ML estimates for materials that may not exist (not simulated directly).

ML-r²SCAN run on Au-doped Cu at 900 K finished: GB segregation free energy = -0.32 eV
ML-r²SCAN run on Br in Pt at 850 K finished: GB segregation free energy = -0.93 eV
ML-r²SCAN run on I-doped Ta at 500 K finished: GB segregation free energy = -1.26 eV
ML-r²SCAN run on S-doped Au at 900 K finished: GB segregation free energy = -0.64 eV
ML-r²SCAN run on Br in Au at 400 K finished: GB segregation free energy = -0.63 eV
ML-r²SCAN run on Cr-doped Mo at 450 K finished: GB segregation free energy = -0.44 eV
ML-r²SCAN run on Ru-doped Ni at 550 K finished: GB segregation free energy = -0.23 eV
ML-r²SCAN run on Br in Au at 500 K finished: GB segregation free energy = -0.59 eV
ML-r²SCAN run on Nb in Ni at 500 K finished: GB segregation free energy = -0.62 eV
ML-r²SCAN run on Pd-doped Ti at 850 K finished: GB segregation free energy = -0.32 eV
ML-r²SCAN run on Tl-doped Ni at 600 K finished: GB segregation free energy = -0.98 eV
ML-r²SCAN run on Mg-doped Ag at 900 K finished: GB segregation free energy = -0.13 eV
ML-r²SCAN run on N solute in hcp Co at 900 K finished: GB segregation free energy = -0.48 eV
ML-r²SCAN run on Au-doped Ti at 600 K finished: GB segregation free energy = -0.34 eV
ML-r²SCAN run on Fe-doped Al at 450 K finished: GB segregation free energy = -0.36 eV
ML-r²SCAN run on Bi-doped Ti at 600 K finished: GB segregation free energy = -0.38 eV
ML-r²SCAN run on S-doped Cu at 750 K finished: GB segregation free energy = -0.95 eV
ML-r²SCAN run on S-doped Al at 550 K finished: GB segregation free energy = -1.06 eV
ML-r²SCAN run on Na in Ag at 400 K finished: GB segregation free energy = -0.30 eV
ML-r²SCAN run on Fe-doped Pd at 400 K finished: GB segregation free energy = -0.09 eV
ML-r²SCAN run on Ni-doped Ti at 650 K finished: GB segregation free energy = -0.63 eV
ML-r²SCAN run on V in Pd at 500 K finished: GB segregation free energy = -0.10 eV
ML-r²SCAN run on O-doped Al at 550 K finished: GB segregation free energy = -0.33 eV
ML-r²SCAN run on Y-doped Au at 400 K finished: GB segregation free energy = -0.51 eV